Machine-learning estimates, not calculations

Task: estimate the estimated r2SCAN+rVV10 result for Co2Al9(001)/VRh3(100).
Answer: W_sep 6 J/m^2

Task: estimate the estimated r2SCAN+rVV10 result for LaCuOSe(101)/SrTiO3(100).
Answer: W_sep 1.51 J/m^2